According to ML-hybrid DFT (HSE06), Li on Mg's site in MgBeS2 (Pna21) (remark: further charges may be stable) has a (0/+1) level relative to the valence band maximum of 0.38 eV.

According to ML-DFT (r2SCAN), ordered Mg0.8Cd0.2Se (201) (Cmc21) (from the bulk band edges) has a valence band maximum below the vacuum level of 6.46 eV.

According to ML-r2SCAN+rVV10, the KC3H3N3 bilayer (remark: this method failed a lab check) has a work of adhesion (W_ad) of 0.236 J/m2.

According to ML-r2SCAN+U, Ac4 Cu3 Mo1 O12 (R-3c) has a predicted bandgap of 1.41 eV.

At the ML-DFT (r2SCAN) level, Ag5 Ca4 Y1 (P4/mmm) shows a formation energy from the elements of -0.27 eV atom⁻¹.

At the ML-hybrid DFT (HSE06) level, B3 K1 S5 (P1) shows an ε_∞ of 4.05.

According to ML-r2SCAN+rVV10, As1 S2 Tl1 (100) (P-1) has a specific surface energy of 0.25 J/m2.

According to ML-r2SCAN+rVV10, Cu3CdSbS5 (Pmn21) has a predicted bandgap of 0.04 eV.

At the ML-DFT (r2SCAN) level, Ca1 O8 Te1 Zr2 (Cmmm) (300 K) shows a lattice thermal conductivity κ_l in the absence of isotopic disorder of 12.6 W m-1 K-1.

At the ML model of a dielectric-dependent hybrid + SOC level, β-Al0.25In0.5Ga1.25O3/β-Al1.5In0.5O3 on β-Al0.5Ga1.5O3(001) (remark: this method failed a lab check) shows a CBO (second layer relative to the first layer) of 1.02 eV.

At the ML-DFT (r2SCAN) level, a neutral O vacancy defect in As8 Co1 O32 Sc7 (P-4m2) (O-rich) shows a formation enthalpy of 1.50 eV.

According to ML-DFT (r2SCAN), fluorine in nickel at 450 K has a grain-boundary segregation free energy ΔG_seg of -1.48 eV.

At the ML-r2SCAN+rVV10 with HSE06 band edges level, a P4/mmm CoPt(100)/R-3c FeBO3(0001) Schottky contact (remark: this method failed a lab check) shows an n-type SBH of 1.07 eV.

At the ML-r2SCAN+rVV10 level, Ir4 Pt1 (001) (P2/m) shows a WF of 5.60 eV.

At the ML-r2SCAN+rVV10 with HSE06 band edges level, Pnma NdScO3(001) deposited on Fd-3m Ge(110) (remark: 4f levels left out) shows a VBO (film relative to the substrate) of -3.71 eV.

According to ML-DFT (r2SCAN), Zn2HfF8 (C2/m) has an effective mass of holes of 3.3 m_e.

According to ML-r2SCAN+rVV10, C16H12FIO2S (P-1) has a CBM effective mass of 6.7 m_e.

At the ML-r2SCAN with HSE06 band edges level, Fe vacancy in CaFe(CS3)2 (R-3) (in the growth that favours it most) (remark: further charges may be stable) shows a formation energy ΔE_f with the Fermi level at the center of the bandgap of 0.66 eV.

At the ML-DFT (r2SCAN) level, Ag6 Ca1 Pd1 (P-1) shows a predicted bandgap of 0.00 eV.

At the ML-DFT (r2SCAN) level, Co5 Cu1 (Amm2) shows a plasma frequency of 6.83 eV.

At the ML model of a dielectric-dependent hybrid + SOC level, the BaHf0.75Ti0.25O3/Na0.5Ag0.5Nb0.25Sb0.75O3 interface (substrate: K0.5Na0.5Ta0.75Nb0.25O3(001)) (remark: this method failed a lab check) shows a VBO (first layer relative to the second layer) of -0.49 eV.

According to ML-DFT (r2SCAN), apatite-type Ba5V3O12F (0001) (from the bulk band edges) has a valence band maximum below the vacuum level of 5.70 eV.

According to ML-DFT (r2SCAN), amorphous Se-Sn (41 at.% Sn, balance Se) (remark: a learned potential made the glass) has a DC dielectric constant of 28.5.

At the ML model of the study of adsorption in HSE06+D4 (starting from r2SCAN's structures) level, the (113) surface of CoRu4Ga5 (P4/mmm) shows a HSE06+D4 adsorption energy of nitrogen of -0.67 eV.